Machine-learning estimates, not calculations

At the surrogate HSE06 level, an extra Ni atom between lattice sites next to Sn occupying one Hf site in monoclinic HfO2 (P21/c) shows a binding energy of the +3 complex of 0.14 eV. At the ML-HSE06 level, interstitial Li next to interstitial Li in wurtzite GaN shows a complex binding energy with E_F at the conduction band's bottom of -0.29 eV. According to estimated HSE06, a single Li interstitial with the O interstitial as its nearest neighbour in 4H-SiC (P63mc) has a binding energy (positive if they attract) (Fermi level at the valence band's top) of 0.69 eV. At the surrogate HSE06 level, the Al_Si-Mn_i pair in silicon shows a complex binding energy with E_F at the valence band's top of 1.2 eV. At the estimated HSE06 level, a complex of a Na_Ga substitution and a Sc atom occupying a Ga site in β-Ga2O3 (C2/m) shows a binding energy (positive if they attract) (Na_Ga(0) + Sc_Ga(0) → Na_Ga–Sc_Ga(0)) of 0.17 eV. According to surrogate HSE06, one Si atom in place of a host Zn atom in the first coordination shell of the O monovacancy in crystalline InGaZnO4, with Ga and Zn ordered in rows has a binding energy for E_F pinned at the valence band's top of -1.07 eV. At the estimated HSE06 level, the nearest-neighbour configuration of one Zr atom in place of a host Si atom and substitutional Na on the Si site in alpha-quartz SiO2 shows a neutral complex dissociation energy of 1.18 eV. At the surrogate HSE06 level, a nearest-neighbor pair of a chromium interstitial and a germanium atom occupying a zirconium site in Hf0.5Zr0.5O2 in hafnia's polar orthorhombic form, with Hf and Zr in alternate (001) planes shows a binding energy (positive if they attract) (Ge_Zr(0) + Cr_i(+4) → Ge_Zr–Cr_i(+4)) of 1.07 eV. At the ML-estimated HSE06 level, N on the O site beside Ca replacing an Al atom in θ-Al2O3 shows a binding energy (positive if they attract) (Ca_Al(-1) + N_O(+1) → Ca_Al–N_O(0)) of 0.96 eV. According to ML-estimated HSE06, S on N's site next to Si on N's site in wurtzite AlN has a Fermi-level-dependent binding energy at the valence band's top of -1.35 eV. According to surrogate HSE06, Si substituting for Ge and substitutional Se on the O site on neighbouring sites in hexagonal GeO2 has a binding energy associated with Se_O(+2) + Si_Ge(0) → Se_O–Si_Ge(+2) of 0 eV. According to ML-HSE06, the Ge_Zr-N_i pair in monoclinic ZrO2 has a complex binding energy with E_F at the host's own trapped hole's level of 1.51 eV. According to ML-estimated HSE06, a complex of an Y atom occupying a Mg site and Zr in place of one Mg atom in rock-salt MgO has a E_B (neutral) of 0.74 eV. According to ML-HSE06, a complex of interstitial K and one Sn atom in place of a host C atom at nearest-neighbour separation in C (Fd-3m) has a pair binding energy (Sn_C(0) + K_i(+1) + 2 e⁻ → Sn_C–K_i(-1)) of 0.3 eV.